Estimates for ideal, clean interfaces

compound  functional  work of separation [J/m²]
monoclinic Nb2Se3(10-1)/orthorhombic IrSi(101)  ML-r2SCAN+rVV10  0.82
orthorhombic SnS(100)/cubic BaF2(111)  ML-r2SCAN+rVV10  0.31
tetragonal TiAl(101)/monoclinic MoO2(010)  ML-r2SCAN+rVV10  3.42
L10 MnPt(101)/CsCl-type ThTe(111)  ML-r2SCAN+rVV10  2.72